Crystal	Space group	Functional	Net moment [μB/atom]
Rb2TiTeS2	Cmcm	ML-r²SCAN+rVV10	0.000
Sc5N4H	C2/m	ML-DFT-r2SCAN	0.000